Formula; Method; Remark; Formation energy per atom (E_form) [eV/atom]
amorphous Sr29Hf26Ta25B20 oxide; ML-r2SCAN+rVV10; a learned potential made the glass; -3.24
Ga0.68Y0.27B0.05O1.5 glass; ML-r2SCAN+rVV10; a learned potential made the glass; -2.54
amorphous Ta63La24B13 oxide; ML-r2SCAN+rVV10; a learned potential made the glass; -3.17
Ta0.61Nb0.21P0.13Mg0.05O2.425 glass; ML-r2SCAN+rVV10; a learned potential made the glass; -2.91
Al0.43Ti0.34Ba0.23O1.555 glass; ML-r2SCAN+rVV10; a learned potential made the glass; -3.30
Al66C10H24 glass (mass density 1.978 g cm⁻³); ML-r2SCAN+rVV10; a learned potential made the glass; 0.07
Hf0.59La0.29Si0.12OxNy glass (N/(N+O) = 0.34); ML-r2SCAN+rVV10; a learned potential made the glass; -2.95
Hf0.59La0.41OxNy glass (N/(N+O) = 0.27); ML-r2SCAN+rVV10; a learned potential made the glass; -3.17
S0.8As0.2 glass; ML-r2SCAN+rVV10; a learned potential made the glass; 0.03
amorphous Ge93Mg7 oxynitride with 50% N; ML-r2SCAN+rVV10; a learned potential made the glass; -1.01
SiOxNy glass (N/(N+O) = 0.1); ML-r2SCAN+rVV10; a learned potential made the glass; -2.73
Ca0.93Si0.07OxNy glass (N/(N+O) = 0.08); ML-r2SCAN+rVV10; a learned potential made the glass; -2.86
Y0.44Al0.34Ga0.22O1.5 glass; ML-r2SCAN+rVV10; a learned potential made the glass; -3.25
Si0.85Te0.15OxNy glass (N/(N+O) = 0.32); ML-r2SCAN+rVV10; a learned potential made the glass; -2.07
Si0.84Al0.08Zr0.05B0.03O1.945 glass; ML-r2SCAN+rVV10; a learned potential made the glass; -3.00
Si0.89Ta0.11O2.055 glass; ML-r2SCAN+rVV10; a learned potential made the glass; -2.98
P0.68Zn0.32O2.02 glass; ML-r2SCAN+rVV10; a learned potential made the glass; -2.24
Se35Si27Te38 glass; ML-r2SCAN+rVV10; a learned potential made the glass; -0.17
amorphous Fe95Si5 oxide; ML-r2SCAN+rVV10; a learned potential made the glass; -2.07
P0.75N0.25 glass (mass density 2.094 g cm⁻³); ML-r2SCAN+rVV10; a learned potential made the glass; -0.06
non-crystalline B11Co19Fe65Ti5; ML-r²SCAN; a learned potential made the glass; 0.03
Zn0.45Sn0.38Te0.17O1.55 glass; ML-r2SCAN+rVV10; a learned potential made the glass; -1.64
Ge0.75Ga0.25O1.875 glass; ML-r2SCAN+rVV10; a learned potential made the glass; -1.75
In0.51Zn0.22Hf0.14Sn0.13O1.525 glass; ML-r2SCAN+rVV10; a learned potential made the glass; -2.05
amorphous Zn35In29Sn26Hf10 oxide; ML-r2SCAN+rVV10; a learned potential made the glass; -1.94
amorphous N35H34Si31 at 2.412 g/cm³; ML-r2SCAN+rVV10; a learned potential made the glass; -0.66
Sn0.65Zr0.23Al0.12O1.94 glass; ML-r2SCAN+rVV10; a learned potential made the glass; -2.33
amorphous Ge16Sb11Te73; ML-r2SCAN+rVV10; a learned potential made the glass; 0.06
Al0.51Mg0.28Si0.21O1.465 glass; ML-r2SCAN+rVV10; a learned potential made the glass; -3.10
Se41Si8Ta23Te28 glass; ML-r2SCAN+rVV10; a learned potential made the glass; -0.47
amorphous Si54C46 at 2.203 g/cm³; ML-r2SCAN+rVV10; a learned potential made the glass; 0.37
As14Ge40Se16Te30 glass; ML-r2SCAN+rVV10; a learned potential made the glass; 0.02